Estimates, from a fitted model

# ML-estimated ΔH_f [eV/atom]
CsCa$_2$CoSnO$_6$ | -2.30
Y5Sc24 | -0.13
AuBr$_5$O$_{14}$ (space group P2$_1$/c, monoclinic) | -0.02
Tb$_6$Mn$_6$Bi$_2$Se$_3$O$_{30}$ | -2.37
KReS$_4$ | -0.67
Rh$_2$N | 0.13
K$_3$GeO$_6$ | -1.45
Ho$_5$Fe$_3$O$_{12}$ | -3.10
La$_3$As | -0.85
Ag$_2$F$_{16}$RbSm$_3$Ti | -3.44
SeWO$_5$ | -1.60
Rb3Al2F9 (space group P63/mmc) | -3.60
Dy2Pb2O7 | -2.34
CoSbF$_8$ | -2.21
ordered Si$_{0.1875}$Sn$_{0.8125}$ | 0.02
K$_2$SrCrC$_2$O$_8$ | -2.23